Machine-learning estimates, not calculations

At the surrogate r2SCAN+rVV10 level, Pm-3m ScAl3(110) on Fd-3m Bi2Ru2O7(110) shows an ideal work of separation of 4.07 J m⁻².